Output of a DFT surrogate for real and hypothetical materials (not calculations):

When a-Hf0.7Er0.3O1.85 on a 4H-SiC substrate is calculated with ML-r2SCAN with hybrid band edges (remark: a learned potential made the glass; this method failed a lab check; 4f levels left out), the conduction band offset (CBO, barrier for electrons) is 0.68 eV.
When amorphous Hf0.9Mg0.1O1.63N0.18 on 4H-SiC is calculated with ML-r2SCAN with hybrid band edges (remark: a learned potential made the glass; this method failed a lab check), the conduction band offset (CBO, barrier for electrons) is 0.65 eV.
When a-Hf0.7Ta0.3O1.31N0.56 on a GaN substrate is calculated with ML-r2SCAN with hybrid band edges (remark: a learned potential made the glass; this method failed a lab check), the conduction band offset (CBO, barrier for electrons) is 0.83 eV.
We ran ML-r2SCAN with hybrid band edges on a-B0.9Er0.1O1.29N0.14 on a 4H-SiC substrate (remark: a learned potential made the glass; this method failed a lab check; 4f levels left out) and found that its conduction band offset (CBO, barrier for electrons) is 2.92 eV.
When a-Ti0.8Si0.2O2 on a Si substrate is calculated with ML-r2SCAN with hybrid band edges (remark: a learned potential made the glass; this method failed a lab check), the conduction band offset (CBO, barrier for electrons) is 0.36 eV.
We ran ML-r2SCAN with hybrid band edges on a-Ti0.6Si0.4O1.22N0.52 on a 4H-SiC substrate (remark: a learned potential made the glass; this method failed a lab check) and found that its conduction band offset (CBO, barrier for electrons) is -0.04 eV.
We ran ML-r2SCAN with hybrid band edges on amorphous Ti0.6Sr0.4O1.6 on Ge (remark: a learned potential made the glass; this method failed a lab check) and found that its conduction band offset (CBO, barrier for electrons) is 2.07 eV.
When a-Sc0.9Sr0.1O1.45 on an InP substrate is calculated with ML-r2SCAN with hybrid band edges (remark: a learned potential made the glass; this method failed a lab check), the conduction band offset (CBO, barrier for electrons) is 2.60 eV.
When a-ScO1.09N0.27 on a single-layer MoS2 substrate is calculated with ML-r2SCAN with hybrid band edges (remark: a learned potential made the glass; this method failed a lab check), the conduction band offset (CBO, barrier for electrons) is 2.48 eV.
When a-Al0.7Ca0.3O1.35 on a single-layer WSe2 substrate is calculated with ML-r2SCAN with hybrid band edges (remark: a learned potential made the glass; this method failed a lab check), the conduction band offset (CBO, barrier for electrons) is 2.20 eV.
We ran ML-r2SCAN with hybrid band edges on amorphous Ti0.9Be0.1O1.9 on 4H-SiC (remark: a learned potential made the glass; this method failed a lab check) and found that its conduction band offset (CBO, barrier for electrons) is -0.40 eV.
We ran ML-r2SCAN with hybrid band edges on amorphous B0.9Pr0.1O1.5 on monolayer MoS2 (remark: a learned potential made the glass; this method failed a lab check; 4f levels left out) and found that its conduction band offset (CBO, barrier for electrons) is 3.39 eV.
We ran ML-r2SCAN with hybrid band edges on a-Sr0.9Al0.1O1.05 on a GaN substrate (remark: a learned potential made the glass; this method failed a lab check) and found that its conduction band offset (CBO, barrier for electrons) is 1.24 eV.
We ran ML-r2SCAN with hybrid band edges on a-Ta0.8Ge0.2O2.4 on a GaN substrate (remark: a learned potential made the glass; this method failed a lab check) and found that its conduction band offset (CBO, barrier for electrons) is 1.37 eV.
We ran ML-r2SCAN with hybrid band edges on a-Ga0.6Ti0.4O1.46N0.16 on a 4H-SiC substrate (remark: a learned potential made the glass; this method failed a lab check) and found that its conduction band offset (CBO, barrier for electrons) is -0.13 eV.
When a-Si2Tm2O7 on a GaN substrate is calculated with ML-r2SCAN with hybrid band edges (remark: a learned potential made the glass; this method failed a lab check; 4f levels left out), the conduction band offset (CBO, barrier for electrons) is 2.83 eV.